Machine-learning estimates, not calculations

- I4/mmm La2O2Te(101) covered by P6_3/mmc InSe(0001): ML-r²SCAN+rVV10 work of separation 0.38 J/m²
- I4_1/a CaZnF4(101) covered by Pm-3m NbIr3(110): ML-r²SCAN+rVV10 (remark: this method failed a lab check: work of separation) work of separation 1.82 J/m²
- P6/mmm YSi2(10-11) covered by Fd-3m NdPt2(110): ML-r²SCAN+rVV10 work of separation 3.08 J/m²
- Pm-3m TmAu(110) covered by Cmcm HfSi2(021): ML-r²SCAN+rVV10 work of separation 2.51 J/m²
- I-4 Cu2ZnSnSe4(001) on I-4 ZnAl2Se4(100): ML-r²SCAN+rVV10 work of separation 0.57 J/m²
- Cmcm CrB(021) covered by Fd-3m LaNi2(111): ML-r²SCAN+rVV10 work of separation 4.21 J/m²
- P4_2/mnm IrO2(100) covered by Pm-3m MgAu(110): ML-r²SCAN+rVV10 work of separation 3.21 J/m²
- Fm-3m ThO2(110) covered by P4mm BaTiO3(110): ML-r²SCAN+rVV10 work of separation 1.47 J/m²
- I4_1/amd Sn(100) covered by Pbcn V2C(111): ML-r²SCAN+rVV10 work of separation 2.83 J/m²
- Fm-3m ErSb(100) covered by Pnnm PtGe2(110): ML-r²SCAN+rVV10 work of separation 1.21 J/m²
- I4/mmm MoSi2(101) on Cmcm Zr3AlN(010): ML-r²SCAN+rVV10 work of separation 4.25 J/m²
- P-3m1 CaCd2P2(0001) covered by Pm-3n Nb3Ge(111): ML-r²SCAN+rVV10 (remark: this method failed a lab check: work of separation) work of separation 2.65 J/m²
- Ti(0001) on a B-terminated rhenium diboride-type ReB2(0001) substrate: ML-r²SCAN+rVV10 (remark: this method has passed no lab check, and failed one on pairs that react) work of separation 7.3 J/m²
- Pnnm NiSb2(101) covered by P4/mmm SrNb4O6(001): ML-r²SCAN+rVV10 work of separation 1.29 J/m²
- P6/mmm YSi2(11-20) on C2/m NbAs2(20-1): ML-r²SCAN+rVV10 work of separation 1.57 J/m²
- R-3 ZnTiO3(0001) on C2/m Ga4GeO8(20-1): ML-r²SCAN+rVV10 work of separation 0.53 J/m²